{"formula": "In0.5Ga0.5As0.25P0.75–Si1−xGex (x = 0.78125) heterointerface on a (001) GaP substrate", "xc": "ML-HSE06 + SOC", "remark": "this method failed a lab check", "conduction-band edge of Si0.21875Ge0.78125 above that of In0.5Ga0.5As0.25P0.75 [eV]": -0.13}
{"formula": "InAs1−xPx (x = 0.9375)–AlAs1−xSbx (x = 0.3125) heterointerface on a (110) GaSb substrate", "xc": "ML-HSE06 + SOC", "remark": "this method failed a lab check", "conduction-band edge of AlAs0.6875Sb0.3125 above that of InAs0.0625P0.9375 [eV]": 0.76}
{"formula": "In0.3125Al0.6875As0.6875Sb0.3125–GaAs1−xSbx (x = 0.9375) heterointerface on a (001) InAs substrate", "xc": "ML-HSE06 + SOC", "remark": "this method failed a lab check", "conduction-band edge of GaAs0.0625Sb0.9375 above that of In0.3125Al0.6875As0.6875Sb0.3125 [eV]": -0.09}
{"formula": "Ge1−xSnx (x = 0.125)–Si1−xGex (x = 0.5) heterointerface on a (001) Si substrate", "xc": "ML-HSE06 + SOC", "remark": "this method failed a lab check", "conduction-band edge of Si0.5Ge0.5 above that of Ge0.875Sn0.125 [eV]": -0.08}
{"formula": "AlxGa1−xAs (x = 0.6875)–GaAs1−xSbx (x = 0.25) heterointerface on a (001) GaSb substrate", "xc": "ML-HSE06 + SOC", "remark": "this method failed a lab check", "conduction-band edge of GaAs0.75Sb0.25 above that of Al0.6875Ga0.3125As [eV]": -0.48}
{"formula": "Si0.0625Ge0.9375/Zn0.8125Cd0.1875Se on GaAs(110)", "xc": "ML-HSE06 + SOC", "remark": "this method failed a lab check", "conduction-band edge of Zn0.8125Cd0.1875Se above that of Si0.0625Ge0.9375 [eV]": -0.07}
{"formula": "In0.125Al0.875As0.9375P0.0625/AlAs0.5625P0.4375 on Si(001)", "xc": "ML-HSE06 + SOC", "remark": "this method failed a lab check", "conduction-band edge of AlAs0.5625P0.4375 above that of In0.125Al0.875As0.9375P0.0625 [eV]": -0.07}
{"formula": "GaAs1−xPx (x = 0.1875)–Si1−xGex (x = 0.28125) heterointerface on a (001) Si0.75Ge0.25 substrate", "xc": "ML-HSE06 + SOC", "remark": "this method failed a lab check", "conduction-band edge of Si0.71875Ge0.28125 above that of GaAs0.8125P0.1875 [eV]": -0.35}
{"formula": "Ge–Si0.875Ge0.09375Sn0.03125 heterointerface on a (110) Ge substrate", "xc": "ML-HSE06 + SOC", "remark": "this method failed a lab check", "conduction-band edge of Si0.875Ge0.09375Sn0.03125 above that of Ge [eV]": -0.36}
{"formula": "InP–HgxCd1−xS (x = 0.5625) heterointerface on a (001) InP substrate", "xc": "ML-HSE06 + SOC", "remark": "this method failed a lab check", "conduction-band edge of Hg0.5625Cd0.4375S above that of InP [eV]": -0.73}
{"formula": "ZnTe–In0.4375Al0.1875Ga0.375As0.5Sb0.5 heterointerface on a (001) ZnTe substrate", "xc": "ML-HSE06 + SOC", "remark": "this method failed a lab check", "conduction-band edge of In0.4375Al0.1875Ga0.375As0.5Sb0.5 above that of ZnTe [eV]": -0.97}
{"formula": "HgxMg1−xSe (x = 0.1875)–In0.125Al0.4375Ga0.4375Sb heterointerface on a (001) InAs substrate", "xc": "ML-HSE06 + SOC", "remark": "this method failed a lab check", "conduction-band edge of In0.125Al0.4375Ga0.4375Sb above that of Hg0.1875Mg0.8125Se [eV]": 0.62}
{"formula": "InxAl1−xSb (x = 0.375)–In0.25Al0.375Ga0.375As0.25Sb0.75 heterointerface on a (001) InAs substrate", "xc": "ML-HSE06 + SOC", "remark": "this method failed a lab check", "conduction-band edge of In0.25Al0.375Ga0.375As0.25Sb0.75 above that of In0.375Al0.625Sb [eV]": -0.39}
{"formula": "In0.3125Al0.3125Ga0.375As0.5Sb0.5–InAs1−xSbx (x = 0.5) heterointerface on a (001) GaAs substrate", "xc": "ML-HSE06 + SOC", "remark": "this method failed a lab check", "conduction-band edge of InAs0.5Sb0.5 above that of In0.3125Al0.3125Ga0.375As0.5Sb0.5 [eV]": -0.61}
{"formula": "AlxGa1−xAs (x = 0.4375)–GaAs1−xSbx (x = 0.125) heterointerface on a (001) AlSb substrate", "xc": "ML-HSE06 + SOC", "remark": "this method failed a lab check", "conduction-band edge of GaAs0.875Sb0.125 above that of Al0.4375Ga0.5625As [eV]": -0.38}
{"formula": "GaSb–In0.5Al0.5As0.75Sb0.25 heterointerface on a (110) InAs substrate", "xc": "ML-HSE06 + SOC", "remark": "this method failed a lab check", "conduction-band edge of In0.5Al0.5As0.75Sb0.25 above that of GaSb [eV]": -0.39}